| Crystal | Space group | Functional | Predicted band-gap energy [eV] |
|---|---|---|---|
| RbLiSbAsO$_6$ | P1 | ML-G0W0 with spin-orbit coupling | 6.06 |
| barium chloroiodide | Pnma | ML-HSE | 4.76 |
| In9Cu2SeS9 | P4/mmm | ML-HSE | 0.00 |
| LaNb$_3$Se$_6$ | P6$_3$/mcm | ML-HSE | 0.75 |
| Ra$_4$Si$_3$SnS$_{12}$ | P$\bar{1}$ | ML-DD-r²SCANH with spin-orbit coupling | 3.40 |
| K$_2$Ba(CO$_3$)$_2$ | R$\bar{3}$m | ML-HSE | 5.46 |
| Gd$_{16}$PY$_{15}$O$_{47}$ | P1 | ML-HSE | 3.21 |
| Ba$_2$AlVO$_6$ | C2 | ML-HSE | 3.91 |